# Machine-learning estimates for possibly hypothetical materials (not simulated directly)

Calculations on La3Fe8Co [R-3m] with ML-r2SCAN yield a bulk modulus B of 87 GPa.
With ML-r2SCAN+rVV10, we obtain for BaLa2Sb2 [P4/mbm] a plasma energy of 1.46 eV.
Calculations on NaLi2TaSe4 [P-42m] with ML-r2SCAN+rVV10 (remark: without LO-TO splitting) yield a highest-frequency Γ mode without LO–TO splitting of 374 cm-1.
With ML-r2SCAN+rVV10, we obtain for non-crystalline PbSnOx (Pb:Sn = 55:45) (remark: a learned potential made the glass) a density (d) of 7.43 g/cm^3.